Estimated by a model fitted to DFT

P21/m ZrTe3(001) on P6422 TaSi2(10-10) by ML-estimated r2SCAN+rVV10 -> work of separation 1.42 J/m2
Cmcm HfTe₅(010)/P3̄m1 Sm₂O₂S(0001) by ML-estimated r2SCAN+rVV10 (remark: this method failed a lab check: work of separation) -> work of separation 0.28 J/m2